Estimates, from a fitted model

Columns: ML-estimated a lattice parameter [Å]; ML-estimated melting point [K]; ML-estimated room-temperature thermal conductivity [W/(m K)]; ML-estimated Young modulus [GPa]; ML-estimated energy of formation [eV/atom]
P-3m1 MnCr2MgO8 = 5.579 1202 3.44 78 -2.04
P63/mmc Zr2Ga0.08Bi0.92Sn = 5.305 1702 8.2 119 -0.64
I-4m2 PtGaMn2 = 4.639 1535 9.1 129 -0.44
P6_3/mmc Ni2Sn = 4.341 1322 30.0 139 -0.23
F-43m Cu0.07Ag0.93Br = 7.34 677 0.422 21.6 -0.51
P-62m TlAlY = 5.643 1386 13.7 93 -0.49
Fm-3m Tl2SeCl6 = 9.47 688 0.56 23.7 -0.76
R-3m O4TcSb2 = 7.74 1137 3.03 61 -1.44
P4/mmm Mg4SrSi3 = 4.980 1392 3.35 102 -0.32
Pm-3n Ba8Cu21.82Ge24.18 = 7.73 1071 17.5 88 -0.30
Fm-3m HfK2I6 = 10.66 963 0.53 15.9 -1.37
P-62c Cs0.75Tl2.25AgI5 = 10.52 644 0.213 17.8 -0.71
P4_2/mnm Si0.58Mn0.42O2 = 4.837 1564 11.1 273 -2.53
P6_3/mmc Cd2.8Ge1.2 = 8.20 598 23.0 57 0.03
Fd-3m Ir2Tb4O = 11.26 1742 2.49 109 -1.40
Pm-3m Ce3Zn0.03In0.97N0.92 = 5.005 1661 4.02 100 -0.97
I4/mmm MoPd2 = 3.102 1820 46.9 255 -0.08
P-3m1 CdGe2Al2 = 4.342 897 11.9 71 -0.08
I4/mmm CoZn2Sr2As2S2 = 4.208 1433 1.52 85 -1.10
P4_1 ReLa6Br10 = 11.52 1216 0.72 31.9 -1.92
P63/mmc YMgGe = 4.965 1737 12.4 123 -0.73
Fm-3m HfRb2Br6 = 10.52 1064 0.59 18.4 -1.93
R-3c Sr3W2O9 = 8.77 1673 1.83 108 -2.87
R-3c SrGe7Ir3 = 8.31 1514 3.96 159 -0.44